Estimates only: a machine-learned model predicted what each named method would give, and no value below is a calculation or measurement. Some random noise has been added.

For the nearest-neighbour pair of the Mn_i defect and one F atom in place of a host Ge atom in germanium, the association energy (energy released on pairing, with all species neutral) expected from ML-estimated HSE06 is about 2.1 eV.
For a system consisting of a single W interstitial immediately neighbouring a single C interstitial in zinc-blende GaP (remark: all defects neutral), the ML-estimated HSE06 defect-defect binding energy is 2.67 eV.
Note that the ML-estimated HSE06 trap binding energy (last interstitial only, all species neutral, positive if trapped) for the complex formed when the Zr_i defect joins the BiV cluster in Si is about 2.64 eV.
The ML-estimated HSE06 functional places the incremental binding energy (separate cluster and interstitial minus the combined complex, all neutral) for a single Sn4V defect in Si (Fd-3m) with a single Cr interstitial attached at about 1.3 eV.
When an overlayer of Co(0001) on X2 oxyorthosilicate-type Y2SiO5(001) with Mg at 13.5 atoms per nm² at the buried interface (remark: this method failed a lab check: a work of adhesion's change between two substrates) is treated with ML-estimated r2SCAN+rVV10, the relaxed work of separation (cost per unit area of detaching the film, with the impurity on the more favourable face) is 0.9 J/m².
We report the ML-estimated HSE06 binding energy for Nb on the Ge sublattice in the first coordination shell of substitutional Hf on the Si site in SiGe (F-43m) (remark: all defects neutral) as 2.0 eV.
Based on ML-estimated HSE06, the binding energy (separated minus paired, all defects neutral) for an interstitial W atom and a single As atom replacing Sc in adjacent positions in the Sc2O3 (Ia-3) lattice is estimated at about 2.48 eV.
For a system consisting of Ge substituting for Si with Sb substituting for Si as its nearest neighbour in silicon, the ML-estimated HSE06 neutral-state binding energy is about 0.2 eV.
